# Machine-learning estimates for materials that may not exist (not calculations)

Within ML-r2SCAN+rVV10, two-layer Ni2BiTe2 (remark: this method failed a lab check) is found to have an interfacial work of separation of 0.44 J m⁻². CuNiHfO4 (C2/c) was studied in ML-r2SCAN+U, where its estimated energy band gap equals 1.1 eV. Fr2LiTlF6 (Fm-3m) was studied in ML-r2SCAN meta-GGA, where its electron effective mass equals 0.7 m_0. A (31-1) slab of In3Te2S2 (C2/m) was studied in ML-r2SCAN+rVV10, where its workfunction equals 4.5 eV. Ca4Sn2Bi5 (P2/m) was studied in ML-r2SCAN meta-GGA, where its estimated energy band gap equals 0.0 eV. the AlP/Ga0.75Al0.25P heterojunction, (001) orientation, at the in-plane lattice constant of GaAs was studied in ML-HSE06 with spin–orbit coupling (remark: this method failed a lab check), where its CBO (Al0.25Ga0.75P − AlP) equals 0.3 eV. the interface between amorphous Sn0.8B0.2O1.38N0.35 and monolayer MoS2 was studied in ML-r2SCAN with hybrid band edges (remark: a learned potential made the glass; this method failed a lab check), where its CBO (Sn0.8B0.2O1.38N0.35 − MoS2) equals 0.1 eV. Within ML-r2SCAN meta-GGA, a (013) slab of AgTlIn2Ta3MoO12 (P-1) is found to have a surface energy γ of 1.0 J m⁻². Within ML-r2SCAN+U on a learned potential's paths, migration of the Y vacancy in Y2NbO5 (C2/c) (ion charge: 3, path: the easiest) is found to have an activation barrier for hopping of 2.2 eV. Within an ML model of a learned potential, amorphous germanium-arsenic-antimony-tellurium-selenium (8 at.% Ge, 26 at.% As, 25 at.% Sb, 17 at.% Te and 24 at.% Se) is found to have a ρ of 5.2 g/cm³. Within an ML model of the study of adsorption in HSE06+D4 (starting from r2SCAN's structures), a (001) slab of Ra2InPaO6 (P212121) is found to have an adsorption energy of fluorine from HSE06 with the D4 dispersion correction of 0.0 eV. Within ML-r2SCAN meta-GGA, Cu and Gd on each other's sites in GdTlCu2O5 (Pc) (charge: 0) is found to have a site-exchange energy for two neighboring atoms of 1.5 eV. Within ML-r2SCAN+rVV10, FrNa2BS3 (P42/m) is found to have a formation energy from the elements of -1.2 eV per atom. Within ML-r2SCAN+rVV10, HgCdTe2(001) [P-4m2] [zincblende (100)] on a SrAl4O7(110) [C2/c] substrate, coincidence cell 2 (remark: this method failed a lab check) is found to have a separation work of 0.7 J m⁻². Within ML-r2SCAN+rVV10 and HSE06, MgSbO2Br (P21/m) is found to have an ε_∞ of 4.1. The point defect Sb_i in Sn3Sb4 (P63/m) was studied in ML-HSE06 hybrid DFT (remark: further charges may be stable), where its acceptor ionization energy (0/-) equals 0.4 eV.